Estimates, from a fitted model

For each compound: ML-estimated band gap [eV]; ML-estimated point of fusion [K]
Li2WS4: 2.57, 833
SrCu2.7Al0.3Ti4O12: 1.70, 1817
Cu0.2Fe2.8O4 (space group Fd-3m, no. 227): 1.53, 1627
AgGa0.95In0.05Te2: 1.27, 996
Al0.58Ga0.42As: 2.12, 1550
Mn2Al3FeSi5O18: 3.39, 1654
Zr0.7Ge0.3Te2: 0.38, 1328
B0.26Ga0.74P: 2.10, 1593
Lu0.5Sc1.5O3: 5.79, 2570
RbSmSe4: 1.66, 1208
Ca2O4S: 5.22, 1467
Sb1.97In0.03Te3: 0.30, 861
CrBi(SO3)3: 2.57, 916
NdDy3S6: 2.31, 1914
Cu2HgSn0.29Ge0.71S4 (space group I-4): 1.23, 1153
TiFe(BiO3)2: 1.62, 1338